Wherever a method is named below, the value is a machine-learned estimate of what it would give, not a calculation or measurement. Some random noise has been added.

For the cobalt interstitial attached to a vacancy with three Mg on neighbouring lattice sites in diamond-cubic germanium, the estimated HSE06 hybrid DFT neutral-interstitial binding energy is 1.94 eV.
Our estimated r2SCAN meta-GGA estimate of the interfacial work of separation (both surfaces relaxed, impurity retained by the one that binds it more strongly) for Rh(111) bonded to monazite-type LaPO₄(010) with 1.2e15 atoms/cm² of boron in between (remark: not checked against measurements) is 0.29 J m⁻².
For aluminum at an interstitial site at an interface site in the amorphous Ti₀.₈Zr₀.₂O₂/Ge(100) stack (remark: an idealized interface; a learned potential made the glass), the solute segregation energy (energy with the dopant at its preferred interface site less that with it in the semiconductor) at the estimated r2SCAN meta-GGA level of theory is about -5.51 eV.
The estimated HSE06 hybrid DFT vacancy-dopant cluster binding energy (amount by which the neutral cluster lies below all its isolated neutral parts) for a vacancy whose nearest neighbours include four Se in diamond cubic Si is 10.4 eV.
The relaxed separation work (lower of the values for leaving the impurity on the film or on the substrate) obtained with estimated r²SCAN+rVV10 for the Ga(010)/CrB-type TaB(111) stack with hydrogen at 6.8 atoms per nm² between the layers (remark: this method has passed no lab check, and failed one on pairs that react) is 1.97 J m⁻².
Estimated r2SCAN meta-GGA | an overlayer of AgMg(110) on rutile-type IrO₂(100) with sulfur at a coverage of 0.42 ML at the buried interface (remark: not checked against measurements) | relaxed work of separation | 2.1 J m⁻²
The estimated r2SCAN meta-GGA number for the bulk-to-interface segregation energy of a single magnesium atom replacing Si at the interface between YGa₂ and SiGe(100) (remark: an idealized interface) is -1.8 eV.
According to estimated r2SCAN meta-GGA, the relaxed work of separation (cost per unit area of detaching the film, with the impurity on the more favourable face) for fluorite-type CaF₂(111) covered first with nitrogen at 6.6 atoms per nm² and then with Cu(001) (remark: not checked against measurements) equals 0.15 J m⁻².
We consider Bi(0001)/Al-terminated 211 MAX-type V₂AlC(0001) with boron at a coverage of 1.71 ML between film and substrate (remark: this method has passed no lab check, and failed one on pairs that react), for which the estimated r²SCAN+rVV10 relaxed interfacial work of separation is 0.6 J m⁻².
When a nearest-neighbor H_i–Sb_O pair in InGaZnO4 (P2/m, #10, compositionally ordered alloy) is treated with estimated HSE06 hybrid DFT, the pair binding energy for neutral pair from neutral constituents (positive = bound) is 1.3 eV.
[estimated HSE06 hybrid DFT] The neutral complex binding energy for the nearest-neighbour pair of fluorine at a site normally held by Se and the aluminum adatom in monolayer MoSe₂ is 1.7 eV.
Within estimated HSE06 hybrid DFT, the complex binding energy (isolated defects minus complex) for neutral defects for a nearest-neighbor Cl_{Se}–Te_{Se} pair in 2H-WSe2 comes to 0.80 eV.
